# Machine-learning estimates for possibly hypothetical materials (not simulated directly)

When an In₀.₁₈₇₅Al₀.₈₁₂₅As₀.₀₆₂₅P₀.₉₃₇₅/AlGaP (50% Al) heterostructure, (001) orientation, at the in-plane lattice constant of GaAs is calculated with ML-HSE06+SOC (remark: this method failed a lab check), the valence band discontinuity ΔE_v (positive if higher in the first layer) is -0.22 eV.
When amorphous Mg-Sc-O-N (cation ratio Mg:Sc = 93:7, N/(N+O) = 0.44) is calculated with ML-r²SCAN+rVV10 (remark: a learned potential made the glass), the Young's modulus is 115 GPa.
We ran ML-r²SCAN+rVV10 on a dilute Co solute in C (P63/mmc) and found that its solution energy E_sol (elemental solute reference) is 5.32 eV.
When C on P's site in MgCdSi2P4 (I-4) is calculated with ML-hybrid DFT (HSE06) (remark: further charges may be stable), the (0/−) defect level above the top of the valence band is 0.27 eV.